Surrogate-model predictions

crystal; method; remark; work of separation [J m⁻²]
Ba2PCl(01-12) on hexagonal MoS2(0001); surrogate r2SCAN+rVV10; -; 0.41
CaO(001) (rock salt structure)/Al3Sc(111) interface; surrogate r2SCAN+rVV10; this method failed a lab check: a work of adhesion's change between two substrates; 0.75
TiTe2(0001) on Ca2Si(100); surrogate r2SCAN+rVV10; this method failed a lab check: work of separation; 0.95
CuZn(110) on Al2O3(0001) (corundum structure); surrogate r2SCAN+rVV10; this method failed a lab check: a work of adhesion's change between two substrates; 1.16
Cu3Al(100) on GdTaO4(11-1); surrogate r2SCAN+rVV10; this method failed a lab check: work of separation; 0.81
Fm-3m BaF2(110) on P4/nmm BaHBr(001); surrogate r2SCAN+rVV10; -; 0.27
ZrRh3(100) on LaSe(100); surrogate r2SCAN+rVV10; -; 2.74
cubic HfO2(111) on SrCaGe(001); surrogate r2SCAN+rVV10; -; 0.95
HfSiS(001) on ZnO(10-10); surrogate r2SCAN+rVV10; this method failed a lab check: work of separation; 0.6
YbIn(100) on ErMg(111); surrogate r2SCAN+rVV10; -; 2.37
ZrGe2(010) on Ir3Ge7(100); surrogate r2SCAN+rVV10; -; 2.68
LaZn5(0001) on Ti2GaC(0001); surrogate r2SCAN+rVV10; -; 4.18
Li(100) on InBO3(10-14); surrogate r2SCAN+rVV10; this method failed a lab check: work of separation; 1.77
RuO2(110) on Cu2HgSiTe4(001); surrogate r2SCAN+rVV10; this method failed a lab check: work of separation; 0.83
ThNi2(0001) on Ti2InN(0001); surrogate r2SCAN+rVV10; -; 4.86
HfTe2(0001) on TiO2(101) [P42/mnm]; surrogate r2SCAN+rVV10; this method failed a lab check: work of separation; 0.3
YOF(01-12) on Mg2Si(111); surrogate r2SCAN+rVV10; -; 0.88
Pb3O4(110) on tetragonal HfO2(101); surrogate r2SCAN+rVV10; -; 0.74
Pm-3m SrTl(111) on Fd-3m Co3O4(111); surrogate r2SCAN+rVV10; this method failed a lab check: work of separation; 2.99
SrMg2Bi2(0001) on La2O2Se(0001); surrogate r2SCAN+rVV10; -; 0.92
CoAl(110) on WSe2(0001); surrogate r2SCAN+rVV10; this method failed a lab check: work of separation; 0.88
Ba3SnO(110) on Nb3Sn(100); surrogate r2SCAN+rVV10; -; 1.41
Cu15Si4(100) on RbH(100); surrogate r2SCAN+rVV10; this method failed a lab check: work of separation; 0.93
Cmcm NiB(010) on I-4 Ti3Ge(110); surrogate r2SCAN+rVV10; -; 3.37
KMgF3(110) on BaO2(001); surrogate r2SCAN+rVV10; -; 0.5
NiGe(210) (MnP structure)/Zr(0001) interface; surrogate r2SCAN+rVV10; this method has passed no lab check, and failed one on pairs that react; 3.43
TiSi(001) on Ni2Si(001); surrogate r2SCAN+rVV10; -; 3.53
Fm-3m YH2(111) on P6/mmm YCu5(0001); surrogate r2SCAN+rVV10; -; 1.95
FeRh(100) on CaAg(111); surrogate r2SCAN+rVV10; -; 2.69
BAs(110) on SrSnO3(001); surrogate r2SCAN+rVV10; -; 2.2
AlGaAs2(001) [zincblende (100)] on orthorhombic SrZrO3(010); surrogate r2SCAN+rVV10; -; 1.4
Fm-3m Pt(100) on I41/amd WB(001); surrogate r2SCAN+rVV10; -; 4.8